Machine-learning estimates, not calculations

Crystal  Method  Interface separation energy [J m⁻²]
Im-3m Mo(110) on Fd-3m NdMg2(111)  surrogate r2SCAN+rVV10  2.98